In place of calculations or measurements, all entries below give a machine-learned model's estimate of what the named method would yield. Some random noise has been added.

For the segregation energy (minimum dopant energy over interface sites minus its energy within the semiconductor) for the Zr3Cu4Si2 (relaxed from COD 1539121)/Si(110) interface with an interstitial palladium atom (remark: an idealized interface), the ML-estimated DFT (r2SCAN) value is -2.05 eV.
With exchange and correlation described by ML-estimated DFT (r2SCAN), the best-site segregation energy for substitutional zinc on the Ge site at the buried interface of Au-covered Ge(111) (remark: an idealized interface) is -0.2 eV.
The short answer is that the ML-estimated hybrid DFT (HSE06) incremental binding energy (separate cluster and interstitial minus the combined complex, all neutral) for diamond-cubic germanium containing interstitial sulfur attached to a monovacancy with two Si substituted in its first shell is 3.49 eV.
Q: What is the ML-estimated DFT (r2SCAN) segregation energy per atom (most stable interface position minus a position inside the semiconductor) for an extra sulfur atom between lattice sites at the interface of Ni2Ge on Si(110) (remark: an idealized interface)? A: -2.1 eV.
In the case of B at an interstitial site complexed with F at an interstitial site in rhombohedral lanthanum aluminate, the E_bind for neutral defects (energy released on pairing) from ML-estimated hybrid DFT (HSE06) is 5.7 eV.
Q: What is the ML-estimated hybrid DFT (HSE06) E_b (positive = bound) for neutral defects for the F–Ag complex (F_i–Ag_Si) in zinc blende SiGe (F-43m, cubic, an ordered alloy)? A: 0.94 eV.
ML-estimated hybrid DFT (HSE06) puts the association energy (energy released on pairing) for neutral defects for a defect pair of a Sb substitutional on O and vanadium in an interstitial position in beta-gallium oxide (C2/m) at about 2.2 eV.
Within the ML-estimated hybrid DFT (HSE06) approximation, the neutral-state binding energy for titanium on the Mo sublattice adjacent to the Sb_Se substitutional defect in ML MoSe2 takes the value 0.29 eV.
In the ML-estimated hybrid DFT (HSE06) description of a cluster of two Se substituted next to a vacancy in diamond cubic elemental silicon (Fd-3m) after capturing an extra sulfur atom between lattice sites (remark: all defects neutral), the incremental interstitial binding energy is 3.6 eV.
In the ML-estimated hybrid DFT (HSE06) description of the 1NN complex of bromine substituting for S with a single nickel adatom in ML MoS2, the neutral-pair binding energy is 0.61 eV.
For Y(0001) on α-MoB-type MoB(112) with manganese at a dose of 7.8e14 cm^-2 where the two meet (remark: not checked against measurements), ML-estimated DFT (r2SCAN) gives the relaxed adhesion energy (work per area to split the interface, minimized over which surface keeps the impurity) as about 3.4 J/m².
As for Pd on Si's site next to Sc on Ge's site in zinc-blende SiGe (F-43m, an ordered alloy), the Eb (neutral pair from neutral constituents, positive means attraction) with ML-estimated hybrid DFT (HSE06) comes out at about 2.0 eV.
The work of adhesion (energy per area to part the interface into relaxed surfaces, leaving the impurity where the energy is lower) that ML-estimated DFT (r2SCAN) assigns to the Co(0001)/Pt-ended delafossite-type PtCoO2(0001) interface after the addition of an amount of oxygen equivalent to 0.33 ML (remark: not checked against measurements) is 2.95 J/m².
For the relaxed separation energy per unit area for the V(110)/lithium niobate-type LiTaO3(10-10) interface after the addition of fluorine at 13.5 atoms per nm² (remark: this method failed a lab check: a work of adhesion's change between two substrates), the ML-estimated r²SCAN+rVV10 value is about 0.5 J/m².
